Estimates for ideal, clean interfaces

cubic Ta3Al2C (100)/tetragonal TaO2 (110) stack by ML-r2SCAN+rVV10 → work of separation W_sep 2.8 J/m^2
trigonal Ag2F (01-11)/L12 ThRh3 (110) stack by ML-r2SCAN+rVV10 → work of separation W_sep 2.4 J/m^2
tetragonal Ni2B (110)/B2 VTc (110) stack by ML-r2SCAN+rVV10 → work of separation W_sep 4.8 J/m^2
cubic TiN (100)/orthorhombic CaTiO3 (001) stack by ML-r2SCAN+rVV10 (remark: this method failed a lab check: work of separation) → work of separation W_sep 1.5 J/m^2
scheelite-type CaZnF4 (001)/tetragonal Ba3SiO5 (001) stack by ML-r2SCAN+rVV10 → work of separation W_sep 1 J/m^2
P63/mmc Ti(10-11) on Fm-3m PbSe(100) by ML-r2SCAN+rVV10 (remark: this method failed a lab check: work of separation) → work of separation W_sep 2.7 J/m^2
tetragonal Nb5Te4 (100)/bcc Mo (110) stack by ML-r2SCAN+rVV10 → work of separation W_sep 1.6 J/m^2
Pm-3m SrTl(100) on R-3m MoB2(10-14) by ML-r2SCAN+rVV10 → work of separation W_sep 2.1 J/m^2
I4/mmm Y2BiO2(001) on Pnma ZrPtGe(001) by ML-r2SCAN+rVV10 → work of separation W_sep 2.6 J/m^2
tetragonal WSi2 (101)/C-type Gd2O3 (110) stack by ML-r2SCAN+rVV10 (remark: this method failed a lab check: work of separation) → work of separation W_sep 1.5 J/m^2
Pm-3m LiTl(111) on P-3m1 CaCd2Sb2(10-11) by ML-r2SCAN+rVV10 (remark: this method failed a lab check: work of separation) → work of separation W_sep 0.9 J/m^2
P213 PtAl(110) on Fm-3m Au(110) by ML-r2SCAN+rVV10 → work of separation W_sep 3 J/m^2
WC-type MoP (10-11)/hexagonal BaAgSb (0001) stack by ML-r2SCAN+rVV10 (remark: this method failed a lab check: work of separation) → work of separation W_sep 0.8 J/m^2
cubic LaSn3 (111)/trigonal Ni2In3 (0001) stack by ML-r2SCAN+rVV10 → work of separation W_sep 1.6 J/m^2
hexagonal Zn (0001)/cubic MgAg (110) stack by ML-r2SCAN+rVV10 → work of separation W_sep 1.6 J/m^2
C2/m Ta2Te3(20-1) on Pnma ZrGe(001) by ML-r2SCAN+rVV10 → work of separation W_sep 0.8 J/m^2